Surrogate-model predictions

## face-centered cubic Pd(111)/tetragonal Ba2HfS4(001) interface
ML-estimated r²SCAN+rVV10 results
remark: this method failed a lab check: work of separation
work of separation per unit area: 1.47 J/m2

## pyroxene-type BiGaO3(010)/palmierite-type Sr3V2O8(0001) interface
ML-estimated r²SCAN+rVV10 results
work of separation per unit area: 0.81 J/m2

## cubic YZn(111)/face-centered cubic Au(111) interface
ML-estimated r²SCAN+rVV10 results
work of separation per unit area: 3.35 J/m2

## hexagonal Hf(0001)/tetragonal Mo3B2(100) interface
ML-estimated r²SCAN+rVV10 results
work of separation per unit area: 4.97 J/m2

## α-Co2Si(100)/hexagonal BaAg5(10-10) interface
ML-estimated r²SCAN+rVV10 results
work of separation per unit area: 2.51 J/m2

## I4/mcm W2B(101) on Pm-3m ZrRu(100)
ML-estimated r²SCAN+rVV10 results
work of separation per unit area: 5.6 J/m2

## hexagonal Pt2Si3(0001)/orthorhombic ZrPtGe(001) interface
ML-estimated r²SCAN+rVV10 results
work of separation per unit area: 3.32 J/m2

## trigonal CaMg2Sb2(0001)/hexagonal TlInS2(0001) interface
ML-estimated r²SCAN+rVV10 results
work of separation per unit area: 0.31 J/m2

## cubic PrH2(110)/antifluorite Ir2P(110) interface
ML-estimated r²SCAN+rVV10 results
work of separation per unit area: 3.31 J/m2

## Pm-3m Sr3BiN(110) on Ima2 Ca2Al2O5(010)
ML-estimated r²SCAN+rVV10 results
work of separation per unit area: 1.25 J/m2

## cubic CdS(110)/tetragonal MgH2(101) interface
ML-estimated r²SCAN+rVV10 results
work of separation per unit area: 0.72 J/m2

## inverse perovskite Ti3InN(100)/B3 BeTe(110) interface
ML-estimated r²SCAN+rVV10 results
remark: this method failed a lab check: work of separation
work of separation per unit area: 1.43 J/m2

## CsCl-type VTc(111)/orthorhombic Ni2Si(101) interface
ML-estimated r²SCAN+rVV10 results
work of separation per unit area: 4.61 J/m2

## tetragonal Mo2N(001)/tetragonal RbN3(001) interface
ML-estimated r²SCAN+rVV10 results
remark: this method failed a lab check: work of separation
work of separation per unit area: 1.33 J/m2

## hexagonal WN(0001)/cubic pyrochlore Ca2Ta2O7(110) interface
ML-estimated r²SCAN+rVV10 results
remark: this method failed a lab check: work of separation
work of separation per unit area: 1.33 J/m2

## face-centered cubic Pt(111)/B1 HoS(100) interface
ML-estimated r²SCAN+rVV10 results
work of separation per unit area: 2.92 J/m2

## P4/mmm FePt(001) on R-3m NaRhO2(10-14)
ML-estimated r²SCAN+rVV10 results
remark: this method failed a lab check: work of separation
work of separation per unit area: 2.47 J/m2

## I4/mcm SrS2(112) on F-43m AlAs(100)
ML-estimated r²SCAN+rVV10 results
work of separation per unit area: 1.1 J/m2

## CuAu-I-type MnPt(001)/monoclinic TiO(20-1) interface
ML-estimated r²SCAN+rVV10 results
work of separation per unit area: 2.88 J/m2

## B35 CoSn(0001)/cubic InSb(111)A interface
ML-estimated r²SCAN+rVV10 results
remark: this method failed a lab check: work of separation
work of separation per unit area: 2.37 J/m2

## face-centered cubic Ac(111)/trigonal InSiTe3(0001) interface
ML-estimated r²SCAN+rVV10 results
remark: this method failed a lab check: work of separation
work of separation per unit area: 1.6 J/m2

## R3m NiS(11-20) on Pm-3m VTc(111)
ML-estimated r²SCAN+rVV10 results
work of separation per unit area: 3.34 J/m2

## chalcopyrite MgGeP2(100)/cubic CdS(110) interface
ML-estimated r²SCAN+rVV10 results
work of separation per unit area: 0.75 J/m2

## P-31m CaSb2O6(10-12) on R-3m NaN3(01-12)
ML-estimated r²SCAN+rVV10 results
work of separation per unit area: 0.71 J/m2

## Pu2C3-type Y2C3(100)/tetragonal MnAl(001) interface
ML-estimated r²SCAN+rVV10 results
work of separation per unit area: 2.63 J/m2

## tetragonal SnO(001)/tetragonal AlInAs2(001) [zincblende (100)] interface
ML-estimated r²SCAN+rVV10 results
work of separation per unit area: 0.3 J/m2

## Mo(110) deposited on Li-terminated LiAlO2(101)
ML-estimated r²SCAN+rVV10 results
remark: this method failed a lab check: a work of adhesion's change between two substrates
interface separation energy: 0.9 J/m2

## orthorhombic LaBO3(101)/sillenite-type Bi12GeO20(100) interface
ML-estimated r²SCAN+rVV10 results
work of separation per unit area: 0.77 J/m2

## cubic TmMg(100)/hexagonal V2AlC(10-10) interface
ML-estimated r²SCAN+rVV10 results
work of separation per unit area: 2.46 J/m2

## tetragonal NbP(103)/H-phase Ti2AlN(10-10) interface
ML-estimated r²SCAN+rVV10 results
work of separation per unit area: 2.09 J/m2

## K(110) deposited on Mo2C(101)
ML-estimated r²SCAN+rVV10 results
remark: this method has passed no lab check, and failed one on pairs that react
interface separation energy: 1.03 J/m2

## α-Ti3SiC2(0001)/4H-CdBr2(0001) [4H polytype] interface
ML-estimated r²SCAN+rVV10 results
remark: this method failed a lab check: work of separation
work of separation per unit area: 1.89 J/m2